Compound, Space group, Functional, Transverse speed of sound [km/s]
BaCr₂O₉Sc₂Ti, "P2/m, monoclinic", ML-r2SCAN+U, 4.4
BiGaHK, "P3m1, trigonal", ML-DFT (r2SCAN), 2.0
ordered SnS₀.₅Se₀.₅, "Pmc2₁, orthorhombic", ML-r2SCAN+rVV10, 1.9
Au3Al, Pm-3m, ML-DFT (r2SCAN), 1.15